Estimates for ideal, clean interfaces

NiS(02-21) with an Al(100) overlayer; estimated r2SCAN+rVV10; interface separation energy: 2.02 J/m^2
LaSn$_3$(100) with a Ni$_3$C(11-23) overlayer; estimated r2SCAN+rVV10; interface separation energy: 2.72 J/m^2
I4/mcm CuAl2(110) on P21/c MoO2(010); estimated r2SCAN+rVV10; interface separation energy: 2.35 J/m^2
Fm-3m LiBr(110) on Ibam SiS2(100); estimated r2SCAN+rVV10; interface separation energy: 0.14 J/m^2
Ag(111) with an Ag$_3$Sn(021) overlayer; estimated r2SCAN+rVV10; interface separation energy: 1.96 J/m^2
AlF$_3$(0001) with an Al(111) overlayer; estimated r2SCAN+rVV10 (remark: this method failed a lab check: work of separation); interface separation energy: 0.27 J/m^2
SrZnF$_4$(001) with a HfC(100) overlayer; estimated r2SCAN+rVV10 (remark: this method failed a lab check: work of separation); interface separation energy: 1.45 J/m^2
Ge(100) with a CuInSe$_2$(110) overlayer; estimated r2SCAN+rVV10; interface separation energy: 0.89 J/m^2
fcc Co(110) with a TiSi$_2$(021) (Cmcm) overlayer; estimated r2SCAN+rVV10; interface separation energy: 4.18 J/m^2
Fm-3m Pt(100) on Fm-3m Fe3Al(100); estimated r2SCAN+rVV10; interface separation energy: 6.19 J/m^2
Nb$_4$AlC$_3$(0001) with a SrHg(100) overlayer; estimated r2SCAN+rVV10; interface separation energy: 2.52 J/m^2
FePt(001) with a Co$_2$MnSi(111) overlayer; estimated r2SCAN+rVV10; interface separation energy: 4.81 J/m^2
F-43m SiC(100) on F-43m ScPtSb(110); estimated r2SCAN+rVV10; interface separation energy: 3.73 J/m^2
PdS(101) with a CaCN$_2$(01-12) overlayer; estimated r2SCAN+rVV10; interface separation energy: 0.99 J/m^2
NaCl(110) with a Nb$_3$Si$_2$(110) overlayer; estimated r2SCAN+rVV10 (remark: this method failed a lab check: work of separation); interface separation energy: 0.72 J/m^2
Ho(10-10) with a TiIr$_3$(100) overlayer; estimated r2SCAN+rVV10; interface separation energy: 4.85 J/m^2